Properties predicted by machine learning for real and hypothetical materials (not first-principles results):

C36H34O4 [P21]
functional: ML-HSE06 hybrid DFT
high-frequency relative permittivity: 2.9

Ge1 Hf1 Mg1 Rb2 Se6 [P21/c, No. 14]
functional: ML-r2SCAN meta-GGA
remark: without LO-TO splitting
highest-frequency Γ mode without LO–TO splitting: 313 cm⁻¹

Hf4 N3 Sc2 [P42/mnm, No. 136], neutral nitrogen vacancy, N-rich regime
functional: ML-r2SCAN meta-GGA
E_f: 4.4 eV

amorphous Al0.5Sc0.5O1.29N0.14 deposited on AlGaAs2
functional: ML-r2SCAN with hybrid band edges
remark: a learned potential made the glass; this method failed a lab check
conduction band offset (CBO, Al0.5Sc0.5O1.29N0.14 relative to AlGaAs2): 1.4 eV

Cd8In3Ga5O20 [P-1]
functional: ML-DD-RSH-CAM with spin-orbit coupling
predicted band-gap energy: 3.4 eV

amorphous Sn64Ti19Zn17 oxide
functional: ML-r2SCAN+rVV10
remark: a learned potential made the glass
Young's modulus (Y): 123 GPa

P4 Ru1 [P-1, No. 2], substitutional lanthanum impurity at the phosphorus site
functional: ML-DD-RSH-CAM
remark: further charges may be stable
charge-state transition level (0/−) referenced to the VBM: 1.0 eV

Zn3Al2Se6 [R3], Tm on Al's site, in the growth that favours it most
functional: ML-r2SCAN+rVV10 with HSE06 band edges
remark: further charges may be stable
formation energy with the Fermi level at midgap: 1.2 eV

melt-quenched amorphous Y-Si-O-N (cation ratio Y:Si = 55:45, N/(N+O) = 0.21)
functional: an ML model of a learned potential
mass density (ρ): 4.2 g/cc

F8 Fe1 K1 Y1 [P3, No. 143]
functional: ML-r2SCAN meta-GGA
predicted band-gap energy: 1.0 eV

Sr2InSe3F [Cm]
functional: ML-r2SCAN meta-GGA
E_form: -2.1 eV/atom

R-3m TlBiS2 (0001) covered by Fm-3m YN (100)
functional: ML-r2SCAN+rVV10 with HSE06 band edges
ΔE_v (YN relative to TlBiS2): 0.1 eV